Calculated results with some random noise added

Compound & Symmetry & System & Theory & Remark & Result \\
\hline
zinc-blende GaP & - & vacancy-assisted As on P sites (with V_P) in charge state +1 & approximate r2SCAN & - & migration barrier (in all three dimensions) 3.16 eV \\
HfZrO4 & Pc & interstitial Ag diffusion, ordered ferroelectric, charge +2, unpaired electrons: 1 & approximate r2SCAN & - & migration energy (along [1 0 0]) 1.08 eV \\
rock-salt MgO & - & mobile interstitial F, q = +1 & approximate r2SCAN & At the highest saddle the closed shell isn't the lowest electronic state & migration barrier (in all three dimensions) 2.72 eV \\
CaF2 & Fm-3m & Ta migration by the interstitial mechanism, fluorite-type, charge +2, unpaired electrons: 1 & approximate r2SCAN & - & migration barrier (in all three dimensions) 3.18 eV \\
Sc2O3 & Ia-3 & vacancy-mediated Al diffusion, bixbyite, on Sc's site, paired with a vacancy of Sc, charge -3 & approximate r2SCAN & - & hopping barrier for long-range diffusion (in all three dimensions) 1.76 eV \\
Ga2O3 & C2/m & diffusing Zn interstitials carrying total charge +2, β-phase & approximate r2SCAN & - & diffusion barrier (along [0 1 0]) 0.26 eV \\
InP & F-43m & Hf migration by the vacancy mechanism, zinc-blende, on In's site, paired with a vacancy of In, charge -2 & approximate r2SCAN & - & migration barrier (in all three dimensions) 1.7 eV \\
Y2O3 & - & interstitial Ta carrying total charge +5, bixbyite & approximate r2SCAN & r2SCAN's barrier changed by -0.42 eV from the smaller supercell to the larger, so it may not be converged in the cell's size; In r2SCAN a form with the displaced host atom further from the guest, or the host further rearranged, lies up to 0.8 eV below the lowest compact form & migration barrier (in all three dimensions) 1.69 eV \\
LaAlO3 & R-3c & S migration by the interstitial mechanism, rhombohedral, charge +2 & approximate r2SCAN & - & migration barrier (along [1 2 -1]) 2.17 eV \\
GaSb & - & Ca(i) carrying total charge +2, zinc-blende & approximate r2SCAN & - & kinetic barrier to long-range diffusion (in all three dimensions) 1.54 eV \\
wurtzite BeO & - & Au_int [-1] & approximate r2SCAN & In r2SCAN a form with the displaced host atom further from the guest, or the host further rearranged, lies up to 0.3 eV below the lowest compact form & migration barrier (within the (0 0 1) plane) 1.52 eV \\
ZrSiO4 & I41/amd & migration of interstitial Mo, zircon-type, charge +2, unpaired electrons: 2 & approximate HSE06 & - & long-range migration barrier (along [0 0 1]) 1.28 eV \\
SiC & - & As_Si–V_Si pair in charge state +1, 4H & approximate r2SCAN & The program warned of excitonic_instability at the lowest form or on the highest hop, so an electronic state may not be the lowest; At the highest saddle the closed shell isn't the lowest electronic state; If the spin changes on the way, to 2 unpaired electrons, the barrier in r2SCAN could be as low as 5.51 eV & migration barrier (at least along [1 2 0]) 6.09 eV \\
YF3 & Pnma & N in interstitial configuration in charge state -3, orthorhombic & approximate HSE06 & r2SCAN's barrier changed by +0.31 eV from the smaller supercell to the larger, so it may not be converged in the cell's size & migration enthalpy (along [0 0 1]) 1.69 eV \\
C & - & interstitial Au, q = -1, diamond-cubic & approximate r2SCAN & - & migration barrier (in all three dimensions) 7.38 eV \\
BN & F-43m & migration of interstitial Li, zinc-blende, charge +1 & approximate HSE06 & - & activation energy for migration (in all three dimensions) 1.54 eV \\
Ta & - & vacancy-mediated Ru_Ta (V_Ta partner), bcc & approximate r2SCAN & - & migration barrier (in all three dimensions) 2.16 eV \\
AlN & - & Br_int, q = -1, wurtzite & approximate r2SCAN & r2SCAN's barrier changed by +0.30 eV from the smaller supercell to the larger, so it may not be converged in the cell's size & activation energy for migration (within the (0 0 1) plane) 0.68 eV \\
garnet Y3Al5O12 & - & +4 state of C_i & approximate HSE06 & - & migration energy (in all three dimensions) 2.28 eV \\
silicon & - & 0 state of substitutional In on the Si sublattice diffusing with a Si vacancy, unpaired electrons: 1 & approximate r2SCAN & - & migration barrier (in all three dimensions) 2.19 eV \\
Co & P63/mmc & Ga_Co + V_Co complex, hcp & approximate r2SCAN & - & rate-limiting migration barrier (in all three dimensions) 0.73 eV \\
GeO2 & - & Cl(O) diffusing via V(O) in charge state +1, rutile & approximate r2SCAN & - & migration enthalpy (in all three dimensions) 4.61 eV \\
SrTiO3 & - & Sn interstitial, q = +4, tetragonal & approximate r2SCAN & - & migration barrier (in all three dimensions) 2.43 eV \\
WC-type TaN & - & H_i & approximate r2SCAN & - & migration barrier (along [0 0 1]) 1.79 eV \\